crystal; symmetry; method; effective mass of electrons [m_e]
Cs2SnIBr3; I4mm; ML-r2SCAN+rVV10; 0.27
Na2SrCa3Fe2P2F8; Cm; ML-r²SCAN; 2.3
HfPo2As4Pt2O18; P21/m; ML-HSE06 with spin-orbit coupling where it matters, over all directions; 1.4
RbCu2OsF8; P-1; ML-r2SCAN+rVV10; 14
Fr2NpBr6; Fm-3m; ML-r2SCAN+U+rVV10; 10
P22H40N4; P-1; ML-r2SCAN+rVV10; 3
NaCaAsO4; Pnma; ML-r²SCAN; 0.5
Ra2Hg2O2TeSe; P3m1; ML-r2SCAN+rVV10; 0.17
Cu2Si2O5; C2; ML-r2SCAN+U; 0.8
Rb2Zr(PO3)6; R-3; ML-r²SCAN; 9
Ac3TlSb2S6O3; P-1; ML-r2SCAN+rVV10; 0.8
Cs2LaBi2BrO8; P-31m; ML-r2SCAN, without spin-orbit coupling, over all directions; 0.7
Cd2Sn2SbP3; C2; ML-HSE06 with spin-orbit coupling where it matters, over all directions; 0.07
TiP2O6F2; P-3m1; ML-r2SCAN+rVV10; 1.6
Dy9Hf3ZrCuS22; P6_3; ML-r²SCAN; 1.4
Mg14MnRu8O32; P-1; ML-r²SCAN; 7
K7Y3In2Te3Se6; P-1; ML-r²SCAN; 0.9
KYGeCl6; P-31c; ML-r2SCAN+rVV10; 4
Cs2MgSnSe4; I-42m; ML-r2SCAN+rVV10; 0.5
La2CaSnO6; R-3; ML-r²SCAN; 0.8
C8H24N4O20P4; P-1; ML-r2SCAN+rVV10; 8
ordered Si0.5Ge0.5S2; Cmm2; ML-r2SCAN+rVV10, without spin-orbit coupling, over all directions; 0.5
IrF5; C2/c; ML-r2SCAN+rVV10; 22
YLuO3; R-3; ML-r²SCAN; 0.5